Properties predicted by machine learning for real and hypothetical materials (not calculations).

[ML-r²SCAN] orthorhombic Ni2SeAs (Pmmn): elastic constant (C12) = 97 GPa
[ML-r²SCAN] tetragonal Ba2Ir2ZnB3 (barium iridium zinc boride) (I4/mmm): interband ε2 (1 eV) = 9.8
[ML-r²SCAN] PdNiGa4Al (P4/mmm): elastic constant (C66) = 34.7 GPa
[ML-r²SCAN+U] rhombohedral MgPu3(SO4)6 (R3): elastic constant (C11) = 80 GPa
[ML-r²SCAN] wurtz-stannite Ag2CdSiS4: largest longitudinal d = 8.8 pC/N
[ML-r²SCAN] orthorhombic Ti-Ir-Ga compound TiIrGa2 (Cmcm): lowest plasmon = 17.4 eV
[ML-r²SCAN] tetragonal SrCa6Y2In4Ga2 (I4mm): cohesive energy with spin-orbit coupling = 2.96 eV/atom
[ML-r²SCAN] rhombohedral NaAsF6 (11-20) surface (R-3): filled surface states above valence top = 0.454 eV